## amorphous Si72Sc28 oxynitride with 10% N
ML-r2SCAN results
remark: a learned potential made the glass
formation energy: -2.89 eV per atom

## glassy gallium-arsenic-tellurium (13 at.% Ga, 13 at.% As and 74 at.% Te)
ML-r2SCAN+D3 results
remark: a learned potential made the glass
formation energy: -0.01 eV per atom

## glassy silicon-arsenic-antimony (19 at.% Si, 11 at.% As and 70 at.% Sb)
ML-r2SCAN+D3 results
remark: a learned potential made the glass
formation energy: 0.02 eV per atom

## amorphous Si57La28Y15 oxynitride with 22% N
ML-r2SCAN results
remark: a learned potential made the glass
formation energy: -2.86 eV per atom

## amorphous Te36Ge23Ga10Se31
ML-r2SCAN+D3 results
remark: a learned potential made the glass
formation energy: -0.14 eV per atom

## glassy Si33.9Al3.8O39.9N22.4
ML-r2SCAN results
remark: a learned potential made the glass
formation energy: -2.15 eV per atom

## amorphous As63Y37 oxide
ML-r2SCAN results
remark: a learned potential made the glass
formation energy: -2.55 eV per atom

## glassy gallium-arsenic-antimony-selenium (11 at.% Ga, 26 at.% As, 24 at.% Sb and 39 at.% Se)
ML-r2SCAN+D3 results
remark: a learned potential made the glass
formation energy: -0.16 eV per atom

## glassy Ta-Si-O (cation ratio Ta:Si = 62:38)
ML-r2SCAN results
remark: a learned potential made the glass
formation energy: -2.92 eV per atom

## amorphous Si49Y48Mn3 oxynitride with 26% N
ML-r2SCAN results
remark: a learned potential made the glass
formation energy: -2.83 eV per atom

## glassy Ge-Al-La-O (cation ratio Ge:Al:La = 43:41:16)
ML-r2SCAN results
remark: a learned potential made the glass
formation energy: -2.78 eV per atom

## amorphous Si25Ge10S65
ML-r2SCAN+D3 results
remark: a learned potential made the glass
formation energy: -0.52 eV per atom

## amorphous As72La28 oxynitride with 19% N
ML-r2SCAN results
remark: a learned potential made the glass
formation energy: -2.08 eV per atom

## glassy Si22.7Al11.5Sr5.6O43.9N16.2
ML-r2SCAN results
remark: a learned potential made the glass
formation energy: -2.49 eV per atom

## glassy germanium-arsenic-antimony (25 at.% Ge, 16 at.% As and 59 at.% Sb)
ML-r2SCAN+D3 results
remark: a learned potential made the glass
formation energy: 0.00 eV per atom

## amorphous Ge33Te8S59
ML-r2SCAN+D3 results
remark: a learned potential made the glass
formation energy: -0.22 eV per atom

## amorphous Ge19Si6Se57Te18
ML-r2SCAN+D3 results
remark: a learned potential made the glass
formation energy: -0.14 eV per atom

## glassy Si26.7Y6.6Mg3.3O57.1N6.3
ML-r2SCAN results
remark: a learned potential made the glass
formation energy: -2.85 eV per atom

## amorphous Se64Al34Sc2 oxide
ML-r2SCAN results
remark: a learned potential made the glass
formation energy: -2.05 eV per atom

## amorphous Sc19Te65S16
ML-r2SCAN+D3 results
remark: a learned potential made the glass
formation energy: -0.35 eV per atom

## amorphous Se73Mg27 oxide
ML-r2SCAN results
remark: a learned potential made the glass
formation energy: -1.80 eV per atom

## glassy germanium-silicon-arsenic-selenium-sulfur (22 at.% Ge, 15 at.% Si, 7 at.% As, 14 at.% Se and 42 at.% S)
ML-r2SCAN+D3 results
remark: a learned potential made the glass
formation energy: -0.33 eV per atom

## amorphous As16Sb39Si9S36
ML-r2SCAN+D3 results
remark: a learned potential made the glass
formation energy: -0.18 eV per atom

## amorphous Si39Sb31S30
ML-r2SCAN+D3 results
remark: a learned potential made the glass
formation energy: -0.16 eV per atom